{"formula": "zirconium aluminum silicide (Zr2AlSi6)", "sg": "P6/mmm", "case": "(0001) surface", "xc": "ML-DFT-PBEsol", "surface energy [J/m2]": 1.3}
{"formula": "a-(ZnO)0.9(GeO2)0.1", "xc": "ML-r2SCAN+rVV10", "remark": "a learned potential made the glass", "density [g/cm³]": 5.4}
{"formula": "cubic Al(111)/orthorhombic Sr2GeSe4(010) junction", "xc": "ML-r2SCAN+rVV10", "remark": "this method failed a lab check", "work of separation [J/m²]": 0.5}
{"formula": "a-SiO2/(Ga,Ti)Ox/a-HfO2 (Ga:Ti = 50:50 in the interlayer)", "xc": "ML-DFT (r2SCAN)", "remark": "a learned potential made the glass; this method failed a lab check; the HfO2 is largely crystalline", "threshold shift [V]": 0.05}
{"formula": "Sr4Sb2SiS11", "sg": "P-1", "xc": "ML-r2SCAN+rVV10", "electron effective mass [m_e]": 1.7}
{"formula": "AgCdAsO4", "sg": "Fdd2", "xc": "ML-r2SCANh", "static dielectric constant": 10}
{"formula": "a-Hf0.57Si0.43O0.98N0.68", "xc": "ML-r2SCAN with HSE06's shift", "remark": "a learned potential made the glass; this method failed a lab check", "estimated Tauc gap [eV]": 3.9}
{"formula": "SbXe2F9", "sg": "Cc", "case": "Te substituting for Sb, in the growth that favours it most", "xc": "ML-r2SCAN+rVV10 with HSE06 band edges", "remark": "further charges may be stable", "formation energy with Fermi level in mid gap [eV]": 0.6}
{"formula": "CaZn4O5", "sg": "P3m1", "case": "(11-20) surface", "xc": "ML-DFT (r2SCAN)", "surface energy [J/m2]": 0.9}
{"formula": "Sr8HO7", "sg": "P31m", "xc": "ML-r2SCAN+rVV10", "shear modulus [GPa]": 39}
{"formula": "francium ruthenium oxide (Fr4RuO5)", "sg": "I4", "xc": "ML-DFT (r2SCAN)", "bulk modulus [GPa]": 27}
{"formula": "amorphous Si83Sc17 oxynitride with 6% N", "xc": "ML-DFT (r2SCAN)", "remark": "a learned potential made the glass", "formation energy [eV/atom]": -2.9}
{"formula": "MnGa2O4", "sg": "C2/m", "case": "O vacancy", "xc": "ML-r2SCAN with HSE06 band edges", "remark": "further charges may be stable", "transition level above valence band (0/-1) [eV]": 2.8}
{"formula": "intermetallic ScVCoFe2", "sg": "C2/m", "case": "(111) surface", "xc": "ML-DFT (r2SCAN)", "work function [eV]": 3.7}
{"formula": "intermetallic Ba5Cr5Pt14", "sg": "C2/m", "xc": "ML-hybrid DFT (HSE06)", "estimated band gap [eV]": 0.0}
{"formula": "titanium boride (Ti2B)", "sg": "I4/mcm", "case": "(112) surface", "xc": "ML-DFT (r2SCAN)", "work function [eV]": 3.2}
{"formula": "SrFe2As2 (strontium iron arsenide)", "sg": "I4/mmm", "case": "(101) surface", "xc": "ML-DFT (r2SCAN)", "work function [eV]": 4.4}
{"formula": "Co21Zn2N6", "sg": "Fm-3m", "xc": "ML-DFT-PBEsol", "formation energy [eV/atom]": -0.1}
{"formula": "magnesium cadmium oxide (MgCd7O8)", "sg": "P3m1", "case": "H interstitial", "xc": "ML-DD-RSH-CAM", "remark": "further charges may be stable", "transition level above valence band (+1/0) [eV]": 2.2}
{"formula": "intermetallic TiMn2Al3", "sg": "P4/mmm", "case": "Ti vacancy migration, path: the easiest", "xc": "ML-r2SCAN on a learned potential's paths", "migration barrier [eV]": 1.4}
{"formula": "orthorhombic NiGe(101) on a tetragonal Tb2O2Te(103) substrate", "xc": "ML-r2SCAN+rVV10 with HSE06 band edges", "remark": "this method failed a lab check; 4f levels left out", "electron barrier [eV]": 0.8}
{"formula": "thallium mercury zinc sulfide (Tl2Hg2ZnS4)", "sg": "Ibam", "xc": "ML-HSE06, on the structure from r2SCAN+rVV10", "electronic permittivity in HSE06": 7.3}
{"formula": "a-Ge37Sb30Se33 (at.%)", "xc": "ML-r2SCAN+rVV10", "remark": "a learned potential made the glass", "formation energy [eV/atom]": 0.0}
{"formula": "RhSb in contact with GaAs(110)", "xc": "ML-DFT (r2SCAN)", "interface energy [J/m²]": 0.8}
{"formula": "ZnP2 (zinc diphosphide)", "sg": "I4_122", "case": "O substituting for P, in the growth that favours it most", "xc": "ML-r2SCAN with HSE06 band edges", "remark": "further charges may be stable", "formation energy with Fermi level in mid gap [eV]": 2.1}
{"formula": "CsCuInP6O18", "sg": "P2/m", "xc": "ML-r2SCAN+U+rVV10", "bulk modulus [GPa]": 36}
{"formula": "yttrium titanium oxide (Y4Ti3O12)", "sg": "P-1", "case": "Ti antisite on the Y site, in the growth that favours it most", "xc": "ML-r2SCAN with HSE06 band edges", "remark": "further charges may be stable", "formation energy with Fermi level in mid gap [eV]": -0.9}
{"formula": "ZrRu2 in contact with AlP(001)", "xc": "ML-r2SCAN with HSE06 band edges", "remark": "this method failed a lab check", "electron barrier [eV]": 0.5}
{"formula": "rubidium calcium lanthanum chloride (RbCaLaCl6)", "sg": "C2/m", "xc": "ML-r2SCAN+rVV10", "formation energy [eV/atom]": -2.7}
{"formula": "junction between β-Al0.75Ga1.25O3 and β-Al1.5In0.5O3, strained to β-AlGaO3 (001)", "xc": "an ML model of a dielectric-dependent hybrid + SOC", "remark": "this method failed a lab check", "electron barrier from the first layer into the second [eV]": 0.1}
{"formula": "a-As12Te30Se12S46 (at.%)", "xc": "ML-r2SCAN with HSE06's shift", "remark": "a learned potential made the glass; this method failed a lab check", "estimated Tauc gap [eV]": 1.0}
{"formula": "magnesium titanium aluminum nitride (MgTi2Al5N5)", "sg": "Pm", "xc": "ML-DFT (r2SCAN)", "formation energy [eV/atom]": -1.3}